Surrogate-model predictions for possibly hypothetical materials (not simulated directly):

[ML-r2SCAN meta-GGA] (Ti,Nb)Ox-inserted amorphous SiO2/HfO2 (inserted cations: 75% Ti, 25% Nb) (remark: a learned potential made the glass; this method failed a lab check; the HfO2 is largely crystalline): threshold voltage shift = -0.121 V
[ML-r2SCAN meta-GGA] (Sn,Ta)Ox-inserted amorphous SiO2/HfO2 (inserted cations: 75% Sn, 25% Ta) (remark: a learned potential made the glass; this method failed a lab check; the HfO2 is largely crystalline): threshold voltage shift = -0.092 V